Machine-learning estimates, not calculations

compound, functional, remark, result
CaZrO3 (001) covered by Ga (010), ML-estimated r2SCAN+rVV10, this method failed a lab check: a work of adhesion's change between two substrates, reversible work per unit area to separate the interface into two free surfaces 1 J/m^2
Imma BaAg2(011) on P21/m Ir4Si5(001), ML-estimated r2SCAN+rVV10, -, work per unit area to separate the interface into two free surfaces 1.87 J/m^2
orthorhombic Ru2Si (001)/hexagonal Mg (0001) interface, ML-estimated r2SCAN+rVV10, -, work per unit area to separate the interface into two free surfaces 2.73 J/m^2
P63/mmc ScTe(10-13) on P4/mmm FePt(100), ML-estimated r2SCAN+rVV10, -, work per unit area to separate the interface into two free surfaces 3.17 J/m^2